{"formula": "amorphous HfZrBOx (Hf:Zr:B = 65:21:14)", "xc": "ML-r2SCAN+rVV10", "remark": "a learned potential made the glass", "energy of formation from the elements [eV per atom]": -3.58}
{"formula": "amorphous SiC (atomic ratio Si:C = 78:22, density 2.555 g/cm³)", "xc": "ML-r2SCAN+rVV10", "remark": "a learned potential made the glass", "energy of formation from the elements [eV per atom]": 0.25}
{"formula": "amorphous Ge–As–Se (11 at.% Ge, 42 at.% As and 47 at.% Se)", "xc": "ML-r2SCAN+rVV10", "remark": "a learned potential made the glass", "energy of formation from the elements [eV per atom]": -0.05}
{"formula": "amorphous Ga–Ge–Se–S (26 at.% Ga, 21 at.% Ge, 10 at.% Se and 43 at.% S)", "xc": "ML-r2SCAN+rVV10", "remark": "a learned potential made the glass", "energy of formation from the elements [eV per atom]": -0.44}
{"formula": "amorphous Mg-Hf-Zr-O-N (cation ratio Mg:Hf:Zr = 37:35:28, N/(N+O) = 0.43)", "xc": "ML-r2SCAN+rVV10", "remark": "a learned potential made the glass", "energy of formation from the elements [eV per atom]": -2.56}
{"formula": "amorphous niobium silicon oxide (Si/(Nb+Si) = 0.03)", "xc": "ML-r2SCAN+rVV10", "remark": "a learned potential made the glass", "energy of formation from the elements [eV per atom]": -2.83}
{"formula": "amorphous SiAlTiOx (Si:Al:Ti = 59:30:11)", "xc": "ML-r2SCAN+rVV10", "remark": "a learned potential made the glass", "energy of formation from the elements [eV per atom]": -3.04}
{"formula": "amorphous GeZnTiOx (Ge:Zn:Ti = 44:43:13)", "xc": "ML-r2SCAN+rVV10", "remark": "a learned potential made the glass", "energy of formation from the elements [eV per atom]": -1.90}
{"formula": "amorphous SiPHfAlOx (Si:P:Hf:Al = 39:30:23:8)", "xc": "ML-r2SCAN+rVV10", "remark": "a learned potential made the glass", "energy of formation from the elements [eV per atom]": -2.97}
{"formula": "amorphous TiBTeOx (Ti:B:Te = 41:38:21)", "xc": "ML-r2SCAN+rVV10", "remark": "a learned potential made the glass", "energy of formation from the elements [eV per atom]": -2.51}
{"formula": "amorphous SnBiOx (Sn:Bi = 52:48)", "xc": "ML-r2SCAN+rVV10", "remark": "a learned potential made the glass", "energy of formation from the elements [eV per atom]": -1.61}
{"formula": "amorphous Si oxynitride with 8% N", "xc": "ML-r2SCAN+rVV10", "remark": "a learned potential made the glass", "energy of formation from the elements [eV per atom]": -2.78}
{"formula": "amorphous hafnium silicon zirconium oxide (Si/(Hf+Si+Zr) = 0.28, Zr/(Hf+Si+Zr) = 0.09)", "xc": "ML-r2SCAN+rVV10", "remark": "a learned potential made the glass", "energy of formation from the elements [eV per atom]": -3.49}
{"formula": "amorphous Zr–Ti–Si (39 at.% Zr, 23 at.% Ti and 38 at.% Si)", "xc": "ML-r²SCAN", "remark": "a learned potential made the glass", "energy of formation from the elements [eV per atom]": -0.58}
{"formula": "amorphous Si–Se–S (52 at.% Si, 17 at.% Se and 31 at.% S)", "xc": "ML-r2SCAN+rVV10", "remark": "a learned potential made the glass", "energy of formation from the elements [eV per atom]": -0.31}
{"formula": "amorphous ZrTiAlSiOx (Zr:Ti:Al:Si = 33:30:21:16)", "xc": "ML-r2SCAN+rVV10", "remark": "a learned potential made the glass", "energy of formation from the elements [eV per atom]": -3.34}
{"formula": "amorphous Co–Ti (81 at.% Co and 19 at.% Ti)", "xc": "ML-r²SCAN", "remark": "a learned potential made the glass", "energy of formation from the elements [eV per atom]": -0.03}
{"formula": "amorphous Mg-Zr-O-N (cation ratio Mg:Zr = 57:43, N/(N+O) = 0.41)", "xc": "ML-r2SCAN+rVV10", "remark": "a learned potential made the glass", "energy of formation from the elements [eV per atom]": -2.40}
{"formula": "amorphous SiBC (atomic ratio Si:B:C = 35:55:10, density 2.195 g/cm³)", "xc": "ML-r2SCAN+rVV10", "remark": "a learned potential made the glass", "energy of formation from the elements [eV per atom]": 0.36}
{"formula": "amorphous C48Mg52 at 2.342 g/cm³", "xc": "ML-r2SCAN+rVV10", "remark": "a learned potential made the glass", "energy of formation from the elements [eV per atom]": 0.21}
{"formula": "amorphous TaSrWBOx (Ta:Sr:W:B = 51:31:12:6)", "xc": "ML-r2SCAN+rVV10", "remark": "a learned potential made the glass", "energy of formation from the elements [eV per atom]": -3.03}
{"formula": "amorphous Ta–B (73 at.% Ta and 27 at.% B)", "xc": "ML-r²SCAN", "remark": "a learned potential made the glass", "energy of formation from the elements [eV per atom]": -0.15}
{"formula": "amorphous Ta67Ti25Ge8 oxide", "xc": "ML-r2SCAN+rVV10", "remark": "a learned potential made the glass", "energy of formation from the elements [eV per atom]": -2.99}
{"formula": "amorphous aluminum bismuth scandium oxide (Bi/(Al+Bi+Sc) = 0.18, Sc/(Al+Bi+Sc) = 0.15)", "xc": "ML-r2SCAN+rVV10", "remark": "a learned potential made the glass", "energy of formation from the elements [eV per atom]": -2.97}
{"formula": "amorphous Ni53B32Zr15", "xc": "ML-r²SCAN", "remark": "a learned potential made the glass", "energy of formation from the elements [eV per atom]": -0.34}
{"formula": "amorphous Sn-Al-O-N (cation ratio Sn:Al = 73:27, N/(N+O) = 0.19)", "xc": "ML-r2SCAN+rVV10", "remark": "a learned potential made the glass", "energy of formation from the elements [eV per atom]": -1.83}
{"formula": "amorphous hafnium titanium lanthanum oxide (Ti/(Hf+Ti+La) = 0.09, La/(Hf+Ti+La) = 0.03)", "xc": "ML-r2SCAN+rVV10", "remark": "a learned potential made the glass", "energy of formation from the elements [eV per atom]": -3.70}
{"formula": "amorphous Al82Zr18 oxynitride with 46% N", "xc": "ML-r2SCAN+rVV10", "remark": "a learned potential made the glass", "energy of formation from the elements [eV per atom]": -2.37}
{"formula": "amorphous Zr48Ta52 at 2.332 g/cm³", "xc": "ML-r2SCAN+rVV10", "remark": "a learned potential made the glass", "energy of formation from the elements [eV per atom]": 0.31}
{"formula": "amorphous Fe–Nb–Cr–Sc (44 at.% Fe, 25 at.% Nb, 18 at.% Cr and 13 at.% Sc)", "xc": "ML-r²SCAN", "remark": "a learned potential made the glass", "energy of formation from the elements [eV per atom]": 0.24}
{"formula": "amorphous Si-Al-Sr-O-N (cation ratio Si:Al:Sr = 62:27:11, N/(N+O) = 0.41)", "xc": "ML-r2SCAN+rVV10", "remark": "a learned potential made the glass", "energy of formation from the elements [eV per atom]": -2.25}
{"formula": "amorphous SiHfYOx (Si:Hf:Y = 43:36:21)", "xc": "ML-r2SCAN+rVV10", "remark": "a learned potential made the glass", "energy of formation from the elements [eV per atom]": -3.42}